Estimates from a network trained on simulations for possibly hypothetical materials (not simulated directly).

[ML-DFT (r2SCAN)] LaTaO3(TeO3) (P-1): optical permittivity ε_opt = 4.32
[ML-r²SCAN and r²SCAN+rVV10] RbAg2PSe3S (Cm): optical permittivity ε_opt = 6.04
[ML-r²SCAN and r²SCAN+rVV10] CdBeSe2 (P3m1): optical permittivity ε_opt = 6.16
[ML-DFT (r2SCAN)] K4UO2(CO3)3 (P21/c): optical permittivity ε_opt = 2.55
[ML-DFT (r2SCAN)] Ir2O3 (P-3m1): ε∞ (r2SCAN) = 11.2
[ML-hybrid DFT (HSE06)] MgSb2O6 (P3): optical permittivity ε_opt = 3.66
[ML-r²SCAN+U and HSE06] Li2RhO(P2O7) (P4bm): optical permittivity ε_opt = 3.19
[ML-HSE06, on the structure from r²SCAN+U] CuUBr6 (C2): optical permittivity ε_opt = 4.20
[ML-DFT (r2SCAN)] LiNbO3 (R3c): optical permittivity ε_opt = 4.88
[ML-PBEsol+U] ScGeMoO6 (P4_2nm): optical permittivity ε_opt = 6.00
[ML-hybrid DFT (HSE06)] YScGaSbO7 (Ima2): optical permittivity ε_opt = 3.80
[ML-r²SCAN+U and HSE06] Ba2CoWO6 (Cmc21): optical permittivity ε_opt = 4.32